Surrogate-model predictions

## LaCu2(0001) on top of TiAl(101)
estimated r2SCAN+rVV10 results
ideal work of separation: 3.07 J/m²

## Pnma IrSi(011) on P6/mmm SrPd5(10-10)
estimated r2SCAN+rVV10 results
ideal work of separation: 3.28 J/m²

## ScN(100) on top of ferroelectric orthorhombic ZrO2(100)
estimated r2SCAN+rVV10 results
ideal work of separation: 1.68 J/m²

## Ta4AlC3(0001) on top of Mo2B(211)
estimated r2SCAN+rVV10 results
ideal work of separation: 5.52 J/m²

## BeTe(111)B on top of Bi2O2S(021)
estimated r2SCAN+rVV10 results
ideal work of separation: 0.68 J/m²

## rutile-structured TiO2(101)–La(001) interface
estimated r2SCAN+rVV10 results
remark: this method failed a lab check: a work of adhesion's change between two substrates
ideal work of separation: 2.2 J/m²

## TiAl3(112) on top of Ta(110)
estimated r2SCAN+rVV10 results
ideal work of separation: 4.02 J/m²

## LaMg2(111) on top of InS(101)
estimated r2SCAN+rVV10 results
remark: this method failed a lab check: work of separation
ideal work of separation: 2.31 J/m²

## Fm-3m Ir(111) on Pnma LaAsTe(100)
estimated r2SCAN+rVV10 results
remark: this method failed a lab check: work of separation
ideal work of separation: 2.11 J/m²

## HfRu(111) on top of MnPt(001)
estimated r2SCAN+rVV10 results
ideal work of separation: 4.15 J/m²

## Cmcm InI(010) on P42/mnm Bi2MgO6(110)
estimated r2SCAN+rVV10 results
ideal work of separation: 1.77 J/m²

## GaPO4(01−12)–Ga(010) interface
estimated r2SCAN+rVV10 results
remark: this method failed a lab check: a work of adhesion's change between two substrates
ideal work of separation: 1.08 J/m²

## Pm-3m RuAl(110) on Pbcn CaNb2O6(010)
estimated r2SCAN+rVV10 results
remark: this method failed a lab check: work of separation
ideal work of separation: 1.48 J/m²

## Na(100) on top of Th(111)
estimated r2SCAN+rVV10 results
ideal work of separation: 0.74 J/m²

## TmMg(100) on top of Cu3Al(001)
estimated r2SCAN+rVV10 results
ideal work of separation: 2.94 J/m²

## Ta2Se(001) on top of NiGe(001)
estimated r2SCAN+rVV10 results
ideal work of separation: 0.71 J/m²

## CaMoO4(001)–Ba(110) interface
estimated r2SCAN+rVV10 results
remark: this method failed a lab check: a work of adhesion's change between two substrates
ideal work of separation: 0.99 J/m²

## In(110) on top of NbRu(111)
estimated r2SCAN+rVV10 results
ideal work of separation: 3.29 J/m²

## MgBr2(0001) on top of CuGaSe2(101)
estimated r2SCAN+rVV10 results
ideal work of separation: 0.15 J/m²

## cubic TaN(100) on top of La2BiO2(103)
estimated r2SCAN+rVV10 results
ideal work of separation: 1.51 J/m²

## Pd3Te2(010) on top of CaZn2P2(10-11)
estimated r2SCAN+rVV10 results
remark: this method failed a lab check: work of separation
ideal work of separation: 1.37 J/m²

## BaPd(010) on top of Mg2Si(110)
estimated r2SCAN+rVV10 results
remark: this method failed a lab check: work of separation
ideal work of separation: 0.97 J/m²

## P-3m1 Ti2O(01-11) on P63/mmc Os(0001)
estimated r2SCAN+rVV10 results
ideal work of separation: 4.83 J/m²

## MoB2(01−12)–AgMg(110) interface
estimated r2SCAN+rVV10 results
remark: this method has passed no lab check, and failed one on pairs that react
ideal work of separation: 2.51 J/m²